Machine-learning estimates, not calculations

Within estimated r2SCAN, Sn in interstitial configuration [0] in MgO (rock-salt) is found to have a rate-limiting migration barrier of 0.66 eV.
Ru_i, q = +2 in ZrO2 (P21/c) (monoclinic) was studied in ML-estimated r2SCAN, where its migration barrier equals 3.61 eV.
Within ML-predicted r2SCAN, interstitial Pt atoms in the +2 charge state in rhombohedral LiTaO3 is found to have a migration barrier of 2.16 eV.
Within surrogate r2SCAN, Zn hopping via vacancies in Al2O3 (R-3c) (corundum, on Al's site, paired with a vacancy of Al, charge -3) is found to have an energy barrier for diffusion (excluding formation) of 2.4 eV.
Within surrogate r2SCAN, P on interstitial sites in the +1 charge state in ZnTe (F-43m) (zinc-blende) is found to have a long-range migration barrier of 0.54 eV.
Within ML-estimated r2SCAN, Zr(B) diffusing via V(B) with charge -1 in BAs (F-43m) (zinc-blende) is found to have a migration enthalpy of 3.75 eV.
Ru migration by the interstitial mechanism in ZnSe (F-43m) (zinc-blende, charge +4) was studied in estimated r2SCAN, where its migration barrier equals 1.42 eV.
Within ML-estimated r2SCAN, the I_O-V_O pair in charge state +3 in Sc2O3 (bixbyite) is found to have a migration enthalpy of 2.37 eV.
C in interstitial configuration, q = +2 in SiGe (F-43m) (ordered zinc-blende) was studied in ML-estimated HSE06, where its activation energy for migration equals 0.75 eV.
Within estimated r2SCAN, Ge_C bound to a nearest-neighbour C vacancy in TiC (Fm-3m) (rock-salt) is found to have a migration barrier of 4.59 eV.
Vacancy-mediated La_Y (V_Y partner) in charge state -3 in YOF (rhombohedral) was studied in estimated HSE06, where its long-range migration barrier equals 3.08 eV.
Br interstitial [+1] in rutile GeO2 was studied in ML-estimated HSE06, where its migration barrier equals 0.71 eV.